Machine-learning estimates for known or invented materials (not first-principles results)

Formula & Space group & System & Method & Ionization energy [eV] \\
\hline
Ba3GeO5(311) surface & P-43m & - & ML-DFT (r2SCAN) & 3.1 \\
MnPtO4 & P2/c & (010) surface & ML-r2SCAN+U & 7.0 \\